Machine-learning estimates for known or invented materials (not simulated directly):

crystal  space group  functional  predicted band gap [eV]
Ba₂Cu₂PaTe₅  C2/m, No. 12  ML-r²SCAN  0.43
Na₃LiNiSeO₆  P4̄, No. 81  ML-r2SCAN+U  2.33